A fitted model's guesses for known or invented materials

Formula & Space group & System & Functional & Surface energy γ [J m⁻²] \\
\hline
Ni2Y7Se2(031) & Imm2 & - & ML-r2SCAN & 0.95 \\
InTa31(331) & Fm-3m & - & ML-r2SCAN & 2.69 \\
RhCo3Fe4(111) & Im-3m & - & ML-r2SCAN & 2.71 \\
Hg3Zr2O6 & I4/mmm & (105) surface & ML-r2SCAN & 0.50 \\
GeNBaOF5(01-1) & P-1 & - & ML-r2SCAN+rVV10 & 0.36 \\
Sc5P6O2 & P21 & (001) surface & ML-r2SCAN & 0.82 \\
CeAuSb2 & P4/nmm & (001) surface & ML-r2SCAN+rVV10 & 1.01 \\
TaZrCN(01-18) & R3m & - & ML-r2SCAN & 1.70 \\